# Approximate values from a learned model

MgFe4Au2(211) surface (space group Pnnm, orthorhombic) by ML-r2SCAN meta-GGA -> work function 4.26 eV
YHCl (space group R-3m, rhombohedral) by ML-r2SCAN+rVV10 -> bulk modulus K 36.6 GPa
Y17MnZr6O36 (space group P1), Zr and O on each other's sites, charge: 0 by ML-r2SCAN meta-GGA -> energy required to interchange two atoms on nearby lattice sites 6.48 eV
P-3m1 Tm2O2S(01-11) on Fddd RuGa2(010) by ML-r2SCAN+rVV10 (remark: this method failed a lab check) -> separation work 1.03 J/m2
titanium (0001) grown on calcium selenide (100) by ML-r2SCAN+rVV10 (remark: this method failed a lab check) -> separation work 1.28 J/m2
AlSi3N5 (space group Pna21) by ML-r2SCAN meta-GGA -> ε_s 7.8
lanthanum disilicide on an AlGaN2 (0001) substrate by ML-r2SCAN meta-GGA -> interface energy per unit area 0.73 J/m2
Na2CeYTe4 (space group P2/m, monoclinic) by ML-r2SCAN+rVV10 -> electron band mass 1.87 m₀
amorphous Ge4Te58Sb38 by ML-r2SCAN with HSE06's shift (remark: a learned potential made the glass; this method failed a lab check) -> estimated optical band gap (Tauc) 0.60 eV
interface between zirconium (0001) and titanium monosilicide (001) (FeB type) by ML-r2SCAN+rVV10 (remark: this method failed a lab check) -> ideal work of separation (W_sep) 3.51 J/m2
Pr2OS2 (space group P21/c), (001) surface by ML-r2SCAN meta-GGA -> surface energy γ 0.82 J/m2
Zn3InAuO6 (space group R3m, rhombohedral), indium-on-zinc antisite, under the most favorable growth conditions for the defect by ML-r2SCAN with HSE06 band edges (remark: further charges may be stable) -> midgap formation energy 0.10 eV
melt-quenched amorphous Hf-Y-Zr-Al-O (cation ratio Hf:Y:Zr:Al = 39:26:23:12) by ML-r2SCAN meta-GGA (remark: a learned potential made the glass) -> static dielectric constant ε_0 19.3
Zr2RhGa3 (space group Cm, monoclinic) by ML-r2SCAN meta-GGA -> modulus of rigidity (G) 57 GPa
ScTaNiIr (space group P4mm, tetragonal) by ML-r2SCAN meta-GGA -> estimated energy gap 0.00 eV
CsTl3VSe7 (space group P4mm), (110) surface by ML-r2SCAN meta-GGA -> ionisation energy 4.51 eV
Zn26AlSbSe26 (space group F-43m, cubic) by ML-HSEsol -> heat of formation -0.81 eV atom⁻¹
Al in Rh at 550 K by ML-r2SCAN meta-GGA -> GB segregation free energy -0.18 eV
Na3LiCd2Pb2O8 (space group I-4) by ML-r2SCAN meta-GGA -> m_h* 3.5 m₀
amorphous Zr46Ti30Ta16Si8 oxide by ML-r2SCAN+rVV10 (remark: a learned potential made the glass) -> elastic modulus (E) 118 GPa
BaTiTeO6 (space group P-31c) by ML-r2SCAN meta-GGA -> m_h* 3.9 m₀
Cs3Re2OBr10 (space group Cm) by ML-r2SCAN+rVV10 -> electron band mass 15.4 m₀
ordered AgTa0.125Nb0.875O3 (space group R3, rhombohedral), hydrogen interstitial by ML-HSE06 hybrid DFT (remark: further charges may be stable) -> (+/0) charge transition level above the VBM 3.01 eV
ordered CdSe0.25S0.75 (space group R3m, rhombohedral), indium-for-cadmium substitution by ML-r2SCAN+rVV10 with HSE06 band edges (remark: further charges may be stable) -> (+/0) charge transition level above the VBM 1.68 eV